Estimated by a model fitted to DFT

Within surrogate r2SCAN+rVV10, P-1 HfZrO4(101) [baddeleyite (-101)] on I4/mmm BaO2(110) is found to have an interface separation energy of 1.24 J/m2.
tetragonal Ta2B(101)/β-K2SO4(001) was studied in surrogate r2SCAN+rVV10 (remark: this method failed a lab check: work of separation), where its interface separation energy equals 0.69 J/m2.
Within surrogate r2SCAN+rVV10, P4/mmm MnPd(110) on P63/mmc Nd(0001) is found to have an interface separation energy of 2.57 J/m2.
Pmmn Cu3Al(100) on Pmmn Cu3Ge(100) was studied in surrogate r2SCAN+rVV10, where its interface separation energy equals 3.1 J/m2.